Machine-learning estimates:

formula  space group  theory  elastic modulus (E) [GPa]
Pt$_4$BeZn$_3$  P4/mmm, #123  ML-r2SCAN  208
SrLaZn$_{10}$  Pmmm, #47  ML-r2SCAN  101